Estimated by a model fitted to DFT

Task: estimate the ML-estimated r2SCAN+rVV10 result for hexagonal Sc2O2S(0001) with a cubic TbZn(110) overlayer (remark: this method failed a lab check: work of separation).
Answer: ideal work of separation (W_sep) 1.27 J m-2

Task: estimate the ML-estimated r2SCAN+rVV10 result for Fddd TiGe2(111) on Pnnm NiSb2(110).
Answer: ideal work of separation (W_sep) 1.97 J m-2

Q: What does ML-estimated r2SCAN+rVV10 give for cubic AcH2(110) with a cubic LuIr2(110) overlayer?
A: The ideal work of separation (W_sep) is 2.85 J m-2.

Task: estimate the ML-estimated r2SCAN+rVV10 result for tetragonal Sr4P2O(110) with a rhombohedral Pt3Te4(0001) overlayer (remark: this method failed a lab check: work of separation).
Answer: ideal work of separation (W_sep) 0.6 J m-2

Q: What does ML-estimated r2SCAN+rVV10 give for Pnma BaBr2(001) on R-3m Al4C3(0001)?
A: The ideal work of separation (W_sep) is 0.41 J m-2.

Task: estimate the ML-estimated r2SCAN+rVV10 result for Pm-3m PrHg(110) on I4/mmm Gd2BiO2(101).
Answer: ideal work of separation (W_sep) 1.6 J m-2

Q: What does ML-estimated r2SCAN+rVV10 give for monoclinic Ca3WO6(001) with a cubic SrF2(110) overlayer?
A: The ideal work of separation (W_sep) is 0.9 J m-2.

Task: estimate the ML-estimated r2SCAN+rVV10 result for orthorhombic CaTi2O4(001) with a hexagonal Cd(10-10) overlayer.
Answer: ideal work of separation (W_sep) 1.18 J m-2

Task: estimate the ML-estimated r2SCAN+rVV10 result for Pnma BiF3(010) on P21/c Bi2O3(010).
Answer: ideal work of separation (W_sep) 0.38 J m-2

Q: What does ML-estimated r2SCAN+rVV10 give for tetragonal MgH2(110) with a cubic SnF3(100) overlayer?
A: The ideal work of separation (W_sep) is 0.84 J m-2.

Q: What does ML-estimated r2SCAN+rVV10 give for tetragonal CdGeAs2(101) with a tetragonal TaMoN(001) overlayer (remark: this method failed a lab check: work of separation)?
A: The ideal work of separation (W_sep) is 0.64 J m-2.

Task: estimate the ML-estimated r2SCAN+rVV10 result for cubic CaTe(100) with a cubic Ir(111) overlayer (remark: this method failed a lab check: work of separation).
Answer: ideal work of separation (W_sep) 1.56 J m-2

Q: What does ML-estimated r2SCAN+rVV10 give for hexagonal Ta2GaC(0001) with a cubic YbHg(111) overlayer?
A: The ideal work of separation (W_sep) is 2.59 J m-2.

Task: estimate the ML-estimated r2SCAN+rVV10 result for cubic TiCoSb(100) with an orthorhombic SrHfO3(101) overlayer.
Answer: ideal work of separation (W_sep) 1.59 J m-2

Task: estimate the ML-estimated r2SCAN+rVV10 result for Pm-3m SmRh(100) on I-42d AgAlSe2(101) (remark: this method failed a lab check: work of separation).
Answer: ideal work of separation (W_sep) 2.2 J m-2

Q: What does ML-estimated r2SCAN+rVV10 give for P42/mnm CoGa3(001) on P-31c Ti6O(0001)?
A: The ideal work of separation (W_sep) is 3.84 J m-2.

Q: What does ML-estimated r2SCAN+rVV10 give for cubic HoRh(100) with a tetragonal Ta2Se(001) overlayer?
A: The ideal work of separation (W_sep) is 1.96 J m-2.

Task: estimate the ML-estimated r2SCAN+rVV10 result for P63/mmc Zn(0001) on P6/mmm ZrB2(10-11).
Answer: ideal work of separation (W_sep) 2.22 J m-2

Q: What does ML-estimated r2SCAN+rVV10 give for P-31c Ti6O(10-10) on Fm-3m ScSe(100)?
A: The ideal work of separation (W_sep) is 1.91 J m-2.

Task: estimate the ML-estimated r2SCAN+rVV10 result for Mo(110) on BeAl2O4(101) (olivine structure) (remark: this method failed a lab check: a work of adhesion's change between two substrates).
Answer: separation work 2.04 J m-2

Task: estimate the ML-estimated r2SCAN+rVV10 result for cubic AlSb(111)B with a tetragonal CuPN2(100) overlayer.
Answer: ideal work of separation (W_sep) 2.28 J m-2

Task: estimate the ML-estimated r2SCAN+rVV10 result for rhombohedral CuRhO2(10-14) with a monoclinic Y2Si2O7(010) overlayer.
Answer: ideal work of separation (W_sep) 1.05 J m-2

Q: What does ML-estimated r2SCAN+rVV10 give for cubic Co2MnSi(110) with a cubic CuAu3(111) overlayer?
A: The ideal work of separation (W_sep) is 2.92 J m-2.

Q: What does ML-estimated r2SCAN+rVV10 give for cubic FeNi3(100) with a tetragonal Nb4N5(001) overlayer?
A: The ideal work of separation (W_sep) is 3.1 J m-2.

Q: What does ML-estimated r2SCAN+rVV10 give for cubic PdCu3(100) with a cubic Na(100) overlayer?
A: The ideal work of separation (W_sep) is 1.43 J m-2.

Task: estimate the ML-estimated r2SCAN+rVV10 result for tetragonal CuGaS2(103) with a cubic Cu(100) overlayer (remark: this method failed a lab check: work of separation).
Answer: ideal work of separation (W_sep) 1.75 J m-2

Task: estimate the ML-estimated r2SCAN+rVV10 result for rhombohedral AlF3(10-14) with a cubic ScF3(110) overlayer.
Answer: ideal work of separation (W_sep) 1.58 J m-2

Task: estimate the ML-estimated r2SCAN+rVV10 result for tetragonal IrO2(100) with a cubic LuS(100) overlayer.
Answer: ideal work of separation (W_sep) 3.9 J m-2

Q: What does ML-estimated r2SCAN+rVV10 give for Pm-3m FeRh(110) on Fd-3m HfW2(110)?
A: The ideal work of separation (W_sep) is 4.8 J m-2.

Q: What does ML-estimated r2SCAN+rVV10 give for cubic CuCl(110) with a cubic K3OI(110) overlayer?
A: The ideal work of separation (W_sep) is 0.4 J m-2.

Q: What does ML-estimated r2SCAN+rVV10 give for the LaB6(111)/Ru(0001) interface (remark: this method has passed no lab check, and failed one on pairs that react)?
A: The separation work is 3.16 J m-2.

Task: estimate the ML-estimated r2SCAN+rVV10 result for cubic Co2MnGe(111) with a cubic YAg(110) overlayer.
Answer: ideal work of separation (W_sep) 3.6 J m-2